Machine-learning estimates, not calculations

Q: What does ML-r2SCAN+rVV10 give for InSb(100) deposited on LiO(10-12)?
A: The work of separation per unit area is 1.33 J m-2.

Task: estimate the ML-r2SCAN+rVV10 result for Ga2Se3(010) deposited on Bi2Sn2O7(110).
Answer: work of separation per unit area 0.72 J m-2

Task: estimate the ML-r2SCAN+rVV10 result for the CoAl(110)/matlockite-type LaOCl(001) interface (remark: this method failed a lab check: a work of adhesion's change between two substrates).
Answer: interface separation energy 0.42 J m-2

Q: What does ML-r2SCAN+rVV10 give for P63/mmc TaS2(0001) on I4/mcm Mo5Ge3(110)?
A: The work of separation per unit area is 1.63 J m-2.

Task: estimate the ML-r2SCAN+rVV10 result for NbC(100) deposited on NaCl(100) (remark: this method failed a lab check: work of separation).
Answer: work of separation per unit area 0.37 J m-2

Q: What does ML-r2SCAN+rVV10 give for Pm-3m NdZn(111) on Fm-3m NbC(100)?
A: The work of separation per unit area is 2.09 J m-2.

Task: estimate the ML-r2SCAN+rVV10 result for PtS(101) deposited on SnSe(010) (Cmcm).
Answer: work of separation per unit area 0.7 J m-2

Task: estimate the ML-r2SCAN+rVV10 result for WC(10-10) deposited on PrHg(111).
Answer: work of separation per unit area 2.97 J m-2

Task: estimate the ML-r2SCAN+rVV10 result for VP(10-10) deposited on FeCo(110).
Answer: work of separation per unit area 3.44 J m-2

Task: estimate the ML-r2SCAN+rVV10 result for Mo2N(101) deposited on cubic GeTe(110) (remark: this method failed a lab check: work of separation).
Answer: work of separation per unit area 2.7 J m-2

Q: What does ML-r2SCAN+rVV10 give for PbI2(0001) deposited on SnS(100)?
A: The work of separation per unit area is 0.24 J m-2.

Task: estimate the ML-r2SCAN+rVV10 result for Ir(110) deposited on Hf2Ge(101).
Answer: work of separation per unit area 5.07 J m-2

Task: estimate the ML-r2SCAN+rVV10 result for NbP(101) deposited on WSi2(110).
Answer: work of separation per unit area 3.31 J m-2

Q: What does ML-r2SCAN+rVV10 give for Ta3Al2C(110) deposited on K2S(110) (remark: this method failed a lab check: work of separation)?
A: The work of separation per unit area is 1.11 J m-2.

Q: What does ML-r2SCAN+rVV10 give for the Ca(111)/Sn-terminated orthorhombic perovskite-type CaSnO3(010) interface (remark: this method failed a lab check: a work of adhesion's change between two substrates)?
A: The interface separation energy is 3.3 J m-2.

Q: What does ML-r2SCAN+rVV10 give for Ge(100) deposited on Gd3BiO3(100)?
A: The work of separation per unit area is 1.48 J m-2.

Task: estimate the ML-r2SCAN+rVV10 result for Ti3Al(0001) deposited on BaMg2As2(0001) (remark: this method failed a lab check: work of separation).
Answer: work of separation per unit area 1.59 J m-2

Task: estimate the ML-r2SCAN+rVV10 result for Co2FeAl(100) deposited on ZrCoBi(110) (remark: this method failed a lab check: work of separation).
Answer: work of separation per unit area 3.08 J m-2

Task: estimate the ML-r2SCAN+rVV10 result for ScNi2(100) deposited on InSb(110) (remark: this method failed a lab check: work of separation).
Answer: work of separation per unit area 2.05 J m-2

Q: What does ML-r2SCAN+rVV10 give for Pt5Se4(001) deposited on Nb(110)?
A: The work of separation per unit area is 3.38 J m-2.

Task: estimate the ML-r2SCAN+rVV10 result for RbErS2(0001) deposited on RbSmO2(10-14).
Answer: work of separation per unit area 0.24 J m-2

Task: estimate the ML-r2SCAN+rVV10 result for ZrN(100) deposited on Cu6Sn5(110).
Answer: work of separation per unit area 1.61 J m-2

Task: estimate the ML-r2SCAN+rVV10 result for tetragonal YSi2(001) deposited on Co2B(101).
Answer: work of separation per unit area 4.25 J m-2

Task: estimate the ML-r2SCAN+rVV10 result for Mo5Si3(110) deposited on Rh2P(110).
Answer: work of separation per unit area 3.59 J m-2

Task: estimate the ML-r2SCAN+rVV10 result for the Pt(001)/K2NiF4-type Sr2TiO4(001) interface (remark: this method failed a lab check: a work of adhesion's change between two substrates).
Answer: interface separation energy 1.41 J m-2

Q: What does ML-r2SCAN+rVV10 give for Ti5Al2C3(0001) deposited on Nb2AlC(0001)?
A: The work of separation per unit area is 5.1 J m-2.

Task: estimate the ML-r2SCAN+rVV10 result for Ti2InN(10-10) deposited on Y2C(0001).
Answer: work of separation per unit area 1.52 J m-2

Task: estimate the ML-r2SCAN+rVV10 result for NiSi(111) deposited on Bi2Ir2O7(110).
Answer: work of separation per unit area 3.58 J m-2

Task: estimate the ML-r2SCAN+rVV10 result for LaCuO3(01-12) deposited on MnSe(100) (remark: this method failed a lab check: work of separation).
Answer: work of separation per unit area 2.24 J m-2

Q: What does ML-r2SCAN+rVV10 give for the Ta(110)/BN(110) (zinc blende type) interface (remark: this method failed its lab check)?
A: The interface separation energy is 3 J m-2.

Q: What does ML-r2SCAN+rVV10 give for the AgMg(110)/ZrO2-terminated cubic perovskite-type BaZrO3(001) interface (remark: this method failed a lab check: a work of adhesion's change between two substrates)?
A: The interface separation energy is 0.93 J m-2.

Task: estimate the ML-r2SCAN+rVV10 result for I4/m Ti5Te4(110) on Fm-3m MgS(100) (remark: this method failed a lab check: work of separation).
Answer: work of separation per unit area 0.48 J m-2